non-crystalline C₇₂Si₂₀B₈ (2.548 g/cc); ML-r²SCAN+rVV10 (remark: a learned potential made the glass); formation energy per atom: 0.50 eV per atom
Ag1 As1 O4 (C2/c, no. 15), (100) surface plane; ML-r2SCAN meta-GGA; ionization potential (IP): 7.98 eV